Be(0001)/Y2SiO5(−111) interface by ML-r²SCAN+rVV10 with HSE06 band edges => n-type Schottky barrier height 3.00 eV
CuPd(110) on Na2O(110) (antifluorite structure) by ML-r²SCAN+rVV10 with HSE06 band edges => n-type Schottky barrier height 1.25 eV
Zn(0001)/K-terminated KMgF3(001) interface by ML-r²SCAN+rVV10 with HSE06 band edges => n-type Schottky barrier height 4.86 eV
NiAl(110)/brookite-type TiO2(110) interface by ML-r²SCAN+rVV10 with HSE06 band edges => n-type Schottky barrier height 0.31 eV
Ti(0001)/Li3PO4(010) interface by ML-r²SCAN+rVV10 with HSE06 band edges => n-type Schottky barrier height 2.95 eV
Al(001) on Na2O(110) (antifluorite structure) by ML-r²SCAN+rVV10 with HSE06 band edges => n-type Schottky barrier height 0.02 eV
Pt(111)/BeO(10−10) interface by ML-r²SCAN+rVV10 with HSE06 band edges => n-type Schottky barrier height 6.16 eV
In(101)/LiCl(001) interface by ML-r²SCAN+rVV10 with HSE06 band edges => n-type Schottky barrier height 3.65 eV
Ta(110)/LiGaO2(100) interface by ML-r²SCAN+rVV10 with HSE06 band edges => n-type Schottky barrier height 0.93 eV
Tl(0001)/BaWO4(101) interface by ML-r²SCAN+rVV10 with HSE06 band edges => n-type Schottky barrier height 2.37 eV
Mg(0001)/Sc2Si2O7(110) interface by ML-r²SCAN+rVV10 with HSE06 band edges => n-type Schottky barrier height 1.16 eV
Ti(0001)/rutile-type TiO2(110) interface by ML-r²SCAN+rVV10 with HSE06 band edges => n-type Schottky barrier height 0.26 eV